amorphous ZrO2 with a GaMg overlayer / ML-r²SCAN (remark: a learned potential made the glass) / unrelaxed work of adhesion 1.90 J/m^2
monolayer MoTe2 on Td-WTe2 / ML-r²SCAN+rVV10 / rigid work of separation 0.29 J/m^2
solid solution of fluorine in tantalum at a temperature of 650 K / ML-r²SCAN / ΔG_seg at grain boundaries -1.42 eV
Mg3Cr2S6 (0001) surface (#163) / ML-r²SCAN / ionization energy 6.20 eV
Cu2Al2Ge4O13 (#11) / ML-r²SCAN+U / hole effective mass mh* 12.0 m₀
1L phosphorene/Mo(110) interface / ML-r²SCAN+rVV10 / rigid work of separation 4.83 J/m^2
GaHfN2 (#123) / ML-r²SCAN / bulk modulus B0 218 GPa
Pnnm OsAs2(010) on I-42m Ag2ZnSnS4(001) / ML-r²SCAN+rVV10 with HSE06 band edges / band offset VBM(OsAs2) − VBM(Ag2ZnSnS4) -0.24 eV
TiGa51Co3Cu14Rh7 (#156) / ML-r²SCAN / plasma frequency ωp 3.37 eV
cubic Dy2O3(110)/cubic GaN(100) interface / ML-r²SCAN+rVV10 (remark: this method failed a lab check) / ideal work of separation (W_sep) 2.60 J/m^2
NiCo5Se12 (#12) / ML-r²SCAN+rVV10 / ΔHf -0.32 eV per atom
Ta3Mn (211) surface (#225) / ML-r²SCAN / electron work function 3.97 eV